Surrogate-model predictions

formula & method & ideal work of separation [J/m2] \\
\hline
MnGa (001)/tungsten carbide (10$\bar{1}$0) & ML-predicted r²SCAN+rVV10 & 4.68 \\